# Predictions of a model fitted to DFT for known or invented materials

Formula; Symmetry; Case; Functional; Result
SrLa2Se4; Pnma; -; ML-HSE; refractive index 2.47
Ba2ZnBiP; P2_1/m; 300 K; ML-r²SCAN+rVV10; tunnelling percent of conductivity 4.0
Y4Hf5Be10; Cm; -; ML-r²SCAN; Young's modulus 134 GPa
cubic SiC2N4 (110)/rhombohedral AlF3 (10-14); -; -; ML-r²SCAN+rVV10 with HSE06 band edges; conduction offset (film less substrate) -0.63 eV
LaTi4Pd2; Pm; -; ML-r²SCAN; width of hyperbolic range 0.000 eV
TlNiGeIn; C2/m; -; ML-r²SCAN; absorption of a small sphere in water (400 to 700 nm) 12.3 μm²/μm³
V2(SO3)2(SO4); Cmc21; -; ML-r²SCAN+rVV10; distance to the next valence band 0.005 eV
Ho3MgCa2; P4/mmm; -; ML-r²SCAN; daylight through a 10 nm film 35.6 %